C2H5AgN2O5 (space group P21/c); ML-DFT-r2SCAN (remark: without LO-TO splitting); highest zone-center phonon: 3366 cm-1
HfVAs (space group Pnma); ML-r2SCAN+rVV10 (remark: without LO-TO splitting); highest zone-center phonon: 314 cm-1
CuNiFe4O8 (space group C2/m); ML-r2SCAN+U (remark: without LO-TO splitting); highest zone-center phonon: 686 cm-1
Ge5Se7 (space group C2/m); ML-r2SCAN+rVV10 (remark: without LO-TO splitting); highest zone-center phonon: 254 cm-1
Al4HfS8 (space group P2/m); ML-DFT-r2SCAN (remark: without LO-TO splitting); highest zone-center phonon: 483 cm-1
Sc2InSe9 (space group P-6); ML-r2SCAN+rVV10 (remark: without LO-TO splitting); highest zone-center phonon: 287 cm-1
UTiO5 (space group Cc); ML-r2SCANh (remark: without LO-TO splitting); highest zone-center phonon: 884 cm-1
CuAl3Sb2S2 (space group P-4m2); ML-r2SCAN+rVV10 (remark: without LO-TO splitting); highest zone-center phonon: 418 cm-1
CuBTeSe (space group Cc); ML-DFT-r2SCAN (remark: without LO-TO splitting); highest zone-center phonon: 569 cm-1
Fr2S (space group Fm-3m); ML-r2SCAN+rVV10 (remark: without LO-TO splitting); highest zone-center phonon: 138 cm-1
Zn31GeO16S16 (space group C2); ML-DFT-r2SCAN (remark: without LO-TO splitting); highest zone-center phonon: 541 cm-1
Ca2BN2Cl (space group Pbca); ML-DFT-r2SCAN (remark: without LO-TO splitting); highest zone-center phonon: 1756 cm-1
Ba6Te5O (space group C2/m); ML-r2SCAN+rVV10 (remark: without LO-TO splitting); highest zone-center phonon: 224 cm-1
ThS2 (space group P-3m1); ML-r2SCAN+rVV10 (remark: without LO-TO splitting); highest zone-center phonon: 303 cm-1
Mo3Ir (space group Pm-3n); ML-DFT-r2SCAN (remark: without LO-TO splitting); highest zone-center phonon: 259 cm-1
Y2Zn3Sn2F20 (space group I-42m); ML-DFT-r2SCAN (remark: without LO-TO splitting); highest zone-center phonon: 617 cm-1
Sr4PdO6 (space group R-3c); ML-DFT-r2SCAN (remark: without LO-TO splitting); highest zone-center phonon: 534 cm-1
Zr5O4N4 (space group F-43m); ML-DFT-r2SCAN (remark: without LO-TO splitting); highest zone-center phonon: 750 cm-1
CuBiO3 (space group C2/c); ML-r2SCAN+rVV10 (remark: without LO-TO splitting); highest zone-center phonon: 645 cm-1
CaZn(TeO3)2 (space group C2/c); ML-r2SCAN+rVV10 (remark: without LO-TO splitting); highest zone-center phonon: 818 cm-1
Ti7SiS4O24 (space group P21212); ML-r2SCAN+rVV10 (remark: without LO-TO splitting); highest zone-center phonon: 1186 cm-1
MnGaBTe4 (space group I-4); ML-r2SCAN+rVV10 (remark: without LO-TO splitting); highest zone-center phonon: 498 cm-1
Ca3ScAlSb4 (space group P1); ML-r2SCAN+rVV10 (remark: without LO-TO splitting); highest zone-center phonon: 310 cm-1
Ag2Mg2SiO5 (space group I4/mcm); ML-DFT-r2SCAN (remark: without LO-TO splitting); highest zone-center phonon: 926 cm-1